Surrogate-model predictions

Pm-3m Ni3Ge(111) on P42/mnm MoO2(101)
functional: ML-estimated r2SCAN+rVV10
work of separation: 2 J/m²

TiN(001)/Si-terminated Ti₃SiC₂(0001) interface
functional: ML-estimated r2SCAN+rVV10
remark: this method has passed no lab check, and failed one on pairs that react
work of separation: 1.8 J/m²

P6/mmm YGa2(10-11) on R-3m PtTe(0001)
functional: ML-estimated r2SCAN+rVV10
work of separation: 1.1 J/m²

Mo₂N(001) on top of Pd(111)
functional: ML-estimated r2SCAN+rVV10
work of separation: 3.9 J/m²

AlN(101̄0) on top of Ba₄As₂O(101)
functional: ML-estimated r2SCAN+rVV10
work of separation: 1.4 J/m²

SrS₂(001) on top of Ba₂In₂O₅(100)
functional: ML-estimated r2SCAN+rVV10
work of separation: 2.3 J/m²

Pm-3m CsPbBr3(100) on P-31m BaSb2O6(11-20)
functional: ML-estimated r2SCAN+rVV10
work of separation: 0.6 J/m²

P63/mmc K3Sb(10-10) on Fm-3m PbSe(110)
functional: ML-estimated r2SCAN+rVV10
work of separation: 0.6 J/m²